Approximate values: calculated results with some random noise added.

For Pnnm RuP2(101) on Pnma Mg2SiO4(101), the approximate r2SCAN+rVV10 with HSE06 band edges band offset CBM(RuP2) − CBM(Mg2SiO4) is -3.76 eV.
Using approximate r2SCAN+rVV10, we find that the unrelaxed interfacial cleavage energy for the Ag(111)/1L PbI2 contact is about 0.03 J/m².
Approximate PBE0 trap level Et − Ev (+2/0) for Sr on Hf's site next to Sr on Hf's site in HfO2 (Pca21) (remark: the host may rearrange around Sr_Hf–Sr_Hf(+2)): 1.2 eV.
The short answer is that the approximate hybrid DFT (HSE06) pair binding energy (positive means attraction) for neutral pair from neutral constituents for the N-Hf pair (N_O–Hf_Y) in bixbyite Y2O3 is about 3.7 eV.
Applied to Be replacing Ge or Si at the interface between Ge and the Si(001) substrate (impurity sheet density 0.84×10¹⁴ cm⁻²), approximate DFT (r2SCAN) gives the solute segregation energy ΔE_seg referenced to a bulk-like site in Si as about -1.10 eV.
The approximate DFT (r2SCAN) number for the impurity energy on the As sublattice in the fourth atomic plane of GaAs, referenced to the principal interfacial site of N in place of As at the interface of Al0.25Ga0.75As on GaAs(001) (1.56×10¹⁴ per cm²) is about 0.4 eV.
The approximate r2SCAN+rVV10 with HSE06 band edges band offset VBM(BiOBr) − VBM(InSe) for a bilayer with InSe on top of BiOBr (remark: this method failed a lab check: barrier for holes) is about -1.50 eV.
Applied to the O-Si pair (O_i–Si_Y) in cubic Y2O3, approximate DFT (r2SCAN) gives the trap level Et − Ev (−1/−3) as about 4.27 eV.
Approximate DFT (r2SCAN) puts the relative energy (Ga site in bulk-like GaAs vs. main interface site) for Ge in place of Ga or In at the interface of In0.5Ga0.5P on GaAs(001) (1.56×10¹⁴ per cm²) at -0.01 eV.
When Mg on Zn's site next to interstitial F in InGaZnO4 (P2/m, an ordered alloy) (remark: Mg_Zn–F_i can rearrange into a lower defect; F_i can rearrange into a lower defect) is treated with approximate PBE0, the pair binding energy (positive means attraction) for Mg_Zn[0] + F_i[+2] -> (Mg_Zn–F_i)[+2] is about 0.46 eV.
In the approximate HSE06+SOC description of the in-film Se-on-Si substitution with 5 Ti and 2 Si neighbours at the a-Ti0.50Si0.50-on-Si contact (site 2, wide sample 4), the ΔΦBn is 0.08 eV.
The approximate DFT (r2SCAN) number for the most negative segregation energy of Ru-doped Ni at 750 K is about -0.24 eV.
The solute segregation energy ΔE_seg referenced to a bulk-like site in Si obtained with approximate hybrid DFT (HSE06) for Se replacing Ge or Si at the interface between Ge and the Si(111) substrate (impurity sheet density 1.95×10¹⁴ cm⁻²) is about 0.00 eV.
Approximate r2SCAN with HSE06 band edges puts the n-type Schottky barrier height for PdCu3 on top of O-terminated diamond(110) (remark: this method failed its lab check) at 3.08 eV.
